Q: What does ML-r²SCAN give for C13H23BrO (P21)?
A: The predicted band gap is 4.79 eV.

Q: What does ML-r²SCAN give for the (01-12) surface of Nd2O3 (R-3c) (remark: 4f levels left out)?
A: The ionization energy is 4.39 eV.

Task: estimate the ML-HSE06+SOC result for In0.3125Ga0.6875As/AlAs on GaAs0.875Sb0.125(001) (remark: this method failed a lab check).
Answer: hole barrier from the first layer into the second 0.63 eV

Task: estimate the ML model of a learned potential result for a-La22.1Al9.9Ta3.4Si2.7O61.9.
Answer: density 5.54 g/cm³

Task: estimate the ML-r2SCAN+rVV10 result for the (021) surface of NaCrP2Se6 (C2).
Answer: surface energy 0.34 J/m²

Q: What does ML-r2SCAN+rVV10 give for a BaSb2S4(001) slab (Cmcm, no. 63)?
A: The surface energy is 0.37 J/m².

Task: estimate the ML-r2SCAN+rVV10 result for a-Te22Zr7.3Ge4O66.7 (remark: a learned potential made the glass).
Answer: density 5.24 g/cm³

Task: estimate the ML-HSE result for Cu3Ag2F8 (C2/m, no. 12).
Answer: predicted band gap 3.39 eV

Q: What does ML-r2SCAN+rVV10 with HSE06 band edges give for the single-layer MoSSe (Se side down)/Rh(110) interface (remark: this method failed a lab check)?
A: The electron barrier is 1.00 eV.

Task: estimate the ML-RPBE result for a CuIn3Ta4Y20B7(20-1) slab (Cm, no. 8).
Answer: adsorption energy of H by RPBE -0.97 eV

Q: What does ML-r2SCAN+rVV10 give for Al13Sb4Te3P5Se3 (Imm2, no. 44) (remark: without LO-TO splitting)?
A: The highest zone-center phonon is 465 cm⁻¹.

Task: estimate the ML-HSE06+SOC result for In0.5Ga0.5P0.9375Sb0.0625/Al0.3125Ga0.6875As0.625P0.375 on GaAs(001) (remark: this method failed a lab check).
Answer: electron barrier from the first layer into the second 0.18 eV

Q: What does ML-HSE06+SOC give for an InxAl1−xN (x = 0.3125)/ZnO heterostructure on a (0001) ZnO substrate (remark: this method failed a lab check)?
A: The hole barrier from the first layer into the second is -0.12 eV.

Q: What does ML-HSE06+SOC give for an InxGa1−xP (x = 0.5)/Si1−xGex (x = 0.5625) heterostructure on a (001) Ge0.9Sn0.1 substrate (remark: this method failed a lab check)?
A: The hole barrier from the first layer into the second is -0.64 eV.

Q: What does ML-r2SCAN+rVV10 give for an In2TlPd2(101) slab (P4/nmm, no. 129)?
A: The work function is 4.16 eV.

Task: estimate the ML-r2SCAN, quasi-harmonic to first order result for WInMgCsO6 (P21, no. 4).
Answer: mean linear thermal expansion at 300 K by r2SCAN 11.7 10⁻⁶/K

Task: estimate the ML-HSE06+SOC result for an In0.125Ga0.875As0.1875Sb0.8125/InAs heterostructure on a (001) InP substrate (remark: this method failed a lab check).
Answer: hole barrier from the first layer into the second 0.60 eV

Task: estimate the ML-r²SCAN result for Ti9MoMg2N12 (P-3m1, no. 164).
Answer: bulk modulus 274 GPa

Q: What does ML-r2SCAN+rVV10 give for a-AsSbTeS (atomic ratio As:Sb:Te:S = 31:34:23:12) (remark: a learned potential made the glass)?
A: The Young's modulus is 24.7 GPa.

Task: estimate the ML-r²SCAN result for a dilute Zr solute in W (Pm-3n).
Answer: heat of solution from its element 0.54 eV

Task: estimate the ML-r²SCAN result for Sr3Li9N5 (C2).
Answer: hole mass 3.7 m_e

Task: estimate the ML-r²SCAN result for the (010) surface of SiSe2 (Pnnm) (from the bulk band edges).
Answer: ionization energy 5.92 eV

Q: What does ML-r²SCAN give for a-Hf14.9Sc13.5Zr7.1O64.4 (remark: a learned potential made the glass)?
A: The static dielectric constant is 21.0.

Q: What does ML-r2SCANh give for Be7Na7GeAs8 (R3, no. 146)?
A: The electronic permittivity is 7.38.

Q: What does ML-r²SCAN give for BaY2Si2S8 (Cc)?
A: The hole mass is 5.8 m_e.

Task: estimate the ML-r2SCAN+rVV10 with HSE06 band edges result for Cu(111) on PbWO4(001) (scheelite structure).
Answer: electron barrier 1.38 eV

Task: estimate the ML-r2SCAN+U+rVV10 and HSE06 result for VCrF8 (P4122, no. 91).
Answer: static dielectric constant 6.07

Task: estimate the ML-r²SCAN result for a GaMg2PN4(230) slab (Pmn21, no. 31).
Answer: surface energy 1.58 J/m²

Q: What does ML-r²SCAN give for Zn2AuBa8 (C2/m, no. 12)?
A: The shear modulus is 5.9 GPa.

Q: What does ML-r2SCAN+U give for Mn4CaAs2O9 (P-1, no. 2)?
A: The formation energy is -2.02 eV per atom.

Task: estimate the ML-r²SCAN result for Sc-doped hcp-Co at 650 K.
Answer: free energy of segregation to grain boundaries -0.70 eV

Q: What does ML-r²SCAN give for an YCo5 contact on GaSb(110)?
A: The interface energy is 0.52 J/m².